Surrogate-model predictions for real and hypothetical materials (not calculations):

[an ML model of the study of adsorption in HSE06+D4 (starting from r²SCAN's structures)] zinc titanium selenide (ZnTiSe₃) (R3̄, no. 148), (011̄2) slab: H adsorption energy (HSE06+D4) = 0.22 eV
[ML-HSE06] melt-quenched amorphous GeSiSeS (atomic ratio Ge:Si:Se:S = 5:21:49:25) (remark: a learned potential made the glass): estimated E_g (without band tails) = 2.87 eV
[ML-r²SCAN] crystalline Lu₃Os/a-Al₂O₃ gate stack, with 7 interfacial O atoms per nm² (remark: a learned potential made the glass): unrelaxed W_sep = 3.35 J/m^2
[ML-r²SCAN+rVV10] hexagonal WSe₂(0001) on top of tetragonal Ba₄As₂O(001), coincidence cell 2 (remark: this method failed a lab check): separation work = 0.42 J/m^2
[ML-r²SCAN with hybrid band edges] GaN channel with an a-Dy₀.₇Ga₀.₃O₁.₅ dielectric (remark: a learned potential made the glass; this method failed a lab check; 4f levels left out): electron barrier height = 1.13 eV
[ML-r²SCAN+rVV10] strontium bismuth arsenide (Sr₃BiAs₃) (P2₁3, no. 198): ΔH_f = -1.15 eV per atom
[ML-PBEsol] Hf-Ru-Ga compound HfRuGa (P6̄2m, no. 189): ΔH_f = -0.64 eV per atom
[ML-HSE06] ordered BeZnTe₀.₈Se₁.₂ (Pna2₁, no. 33), Se-on-Be antisite defect (remark: further charges may be stable): (+/0) thermodynamic transition level above the valence band edge = 0.44 eV